A fitted model's guesses for materials that may not exist (not calculations)

At the ML-r2SCAN shifted to the HSE06 gap level, TlSmMo2O8 (Pbcn) shows an E_onset (direct absorption, α = 1/μm) of 4.66 eV.

According to ML-r²SCAN, NiPd2Ga (Pnma, no. 62) has a largest local moment of 0.63 μB.

At the ML-r²SCAN level, Co4Pt5Ni (P4/mmm, no. 123) shows a maximum Drude plasma frequency of 7.04 eV.

At the ML-r²SCAN level, K6Sn3Hg3Te8S4 (I-42m, no. 121) shows a r2SCAN band gap without spin-orbit coupling of 1.23 eV.